Estimated by a model fitted to DFT

formula & functional & work of separation [J/m²] \\
\hline
Ag$_2$F(10$\bar{1}$0) grown on WN(10$\bar{1}$0) & estimated r²SCAN+rVV10 & 1.5 \\
P4mm BaTiO3(110) on P-4m2 AlGaAs2(100) [zincblende (110)] & estimated r²SCAN+rVV10 & 1.7 \\